These calculated values have been blurred a little, so none is exact

Formula; Space group; System; Functional; Remark; Result
HfZrO4; Pc; first-neighbour pair formed by a single Zr vacancy and the H interstitial, an ordered alloy; approximate HSE06; v_Zr can rearrange into a lower defect; binding energy with the Fermi level at mid-gap 2.15 eV
4H-SiC; -; O interstitial as a nearest neighbour of an extra O atom between lattice sites; approximate HSE06; O_i–O_i(+2) can rearrange into a lower defect; transition level above valence band (+2/0) 0.48 eV
diamond; -; complex of Al at a C site and substitutional P on the C sublattice; approximate HSE06; -; binding energy with pair and constituents neutral 3.84 eV
wurtzite GaN; -; +4 state of diffusing Ge interstitials; approximate HSE06; In r2SCAN a form with the displaced host atom further from the guest, or the host further rearranged, lies up to 0.5 eV below the lowest compact form; migration barrier (within the (0 0 1) plane) 2.17 eV
m-ZrO2; -; substitutional Ga on the Zr sublattice beside F on the O site; approximate HSE06; -; binding energy (positive if they attract) (F_O(0) + Ga_Zr(-1) + e⁻ → F_O–Ga_Zr(-2)) 0.9 eV
bixbyite In2O3; Ia-3; Zn on In's site next to a vacancy of In; approximate HSE06; Zn_In–v_In(-4) may not be converged; binding energy (Fermi level at the conduction band's bottom) -0.9 eV
monoclinic HfO2; -; Lu on Hf's site next to Ti on Hf's site; approximate HSE06; -; ε(+2/+1) referenced to the valence band edge -0.23 eV
β-Ga2O3; -; vacant gallium site beside calcium substituting for gallium; approximate HSE06; "Ca_Ga–v_Ga(-3) may not be converged; Ca_Ga–v_Ga can rearrange into a lower defect"; -1/-3 ionization level above the VBM 2.03 eV
cubic Y2O3; -; vacancy on the Y site beside N substituting for O; approximate HSE06; -; +1/0 level relative to the VBM 2.61 eV
α-Al2O3; -; Hf substituting for Al paired with an Al vacancy; approximate HSE06; -; ε(+1/0) referenced to the valence band edge 0.88 eV
hexagonal La2O3; P-3m1; La monovacancy and substitutional Al on the La site on neighbouring sites; approximate HSE06; Al_La–v_La can rearrange into a lower defect; equilibrium binding energy at the conduction band's bottom -0.25 eV
rock-salt MgO; -; Sb interstitial [+5]; approximate HSE06; "1 of the search's elastic bands or relaxations gave no result, which could hide a lower path; In r2SCAN another form that isn't compact lies up to 0.5 eV below the one that the barrier counts from"; hopping barrier for long-range diffusion (in all three dimensions) 3.18 eV
ZrSiO4; I41/amd; Fe migration by the interstitial mechanism, zircon-type, charge +3, unpaired electrons: 5; approximate HSE06; -; activation energy for migration (along [0 0 1]) 0.84 eV
c-Si; -; Sb_Si substitutional defect immediately neighbouring the Si_i defect; approximate HSE06; Sb_Si–Si_i(+1) is lower with its parts further apart; thermodynamic charge transition level (+2/+1) from the valence band 0.37 eV
cuprite Cu2O; -; Cl at an O site paired with Cl at an O site; approximate HSE06; the host may rearrange around Cl_O(-1); charge-conserving binding energy for Cl_O(-1) + Cl_O(+1) → Cl_O–Cl_O(0) 0.76 eV
quartz (SiO2); P3221; Na_i defect and Hf on the Si sublattice on neighbouring sites; approximate HSE06; -; binding energy in the neutral charge state 1.06 eV